# Output of a DFT surrogate for materials that may not exist (not calculations)

With ML-DFT (r2SCAN), we obtain for KTa$_{3}$O$_{8}$ [P2$_{1}$/c] (at 300 K) an isotopically pure lattice thermal conductivity of 2.37 W/(m K).
With ML-hybrid DFT (HSE06), we obtain for KBa3US6 [R-3c] a predicted band gap of 2.70 eV.